Values estimated by a neural network for materials that may not exist

Task: estimate the ML-r2SCAN+rVV10 with HSE06 band edges result for a film of WC-type ZrTe(10-11) on α-Ge3N4(10-10) (remark: this method failed a lab check).
Answer: electron barrier height 1.3 eV

Q: What does ML-r2SCAN+rVV10 with HSE06 band edges give for P-3m1 Ag2F(10-10) on R-3 SbI3(0001) (remark: this method failed a lab check)?
A: The electron barrier height is 0.3 eV.

Task: estimate the ML-r2SCAN+rVV10 with HSE06 band edges result for a film of C40 NbGe2(10-10) on hexagonal BeO(10-10) (remark: this method failed a lab check).
Answer: electron barrier height 4.7 eV

Task: estimate the ML-r2SCAN+rVV10 with HSE06 band edges result for a film of hexagonal Yb3Si5(10-10) on rhombohedral NaNO3(11-20) (remark: this method failed a lab check).
Answer: electron barrier height 0.9 eV

Task: estimate the ML-r2SCAN+rVV10 with HSE06 band edges result for P63/mmc Sr(10-10) on P42/mnm ZnF2(100) (remark: this method failed a lab check).
Answer: electron barrier height 0.3 eV

Q: What does ML-r2SCAN+rVV10 with HSE06 band edges give for a film of fcc Au(100) on tetragonal CuGaS2(101) (remark: this method failed a lab check)?
A: The electron barrier height is 1.3 eV.

Task: estimate the ML-r2SCAN+rVV10 with HSE06 band edges result for a film of cubic LaSb(100) on cubic GaP(100) (remark: this method failed a lab check).
Answer: electron barrier height 1.6 eV

Q: What does ML-r2SCAN+rVV10 with HSE06 band edges give for a film of fcc Cu(111) on rhombohedral Sr2NI(10-14), fit 2 (remark: this method failed a lab check)?
A: The electron barrier height is 1.4 eV.

Q: What does ML-r2SCAN+rVV10 with HSE06 band edges give for P63/mmc Zr2InN(0001) on I-42d CuAlTe2(110) (remark: this method failed a lab check)?
A: The electron barrier height is 1.0 eV.

Task: estimate the ML-r2SCAN+rVV10 with HSE06 band edges result for a film of B2 ErMg(110) on hexagonal BeO(11-20) (remark: this method failed a lab check; 4f levels left out).
Answer: electron barrier height 4.3 eV

Q: What does ML-r2SCAN+rVV10 with HSE06 band edges give for a film of fcc Au(111) on cubic Rb2S(110), fit 3 (remark: this method failed a lab check)?
A: The electron barrier height is 1.3 eV.

Q: What does ML-r2SCAN+rVV10 with HSE06 band edges give for a film of bcc W(110) on trigonal MgBe2N2(10-11) (remark: this method failed a lab check)?
A: The electron barrier height is 3.4 eV.